ML-DFT-r2SCAN gives tetragonal F16Rb3V4 (P-4m2) an estimated bandgap energy of 0.0 eV.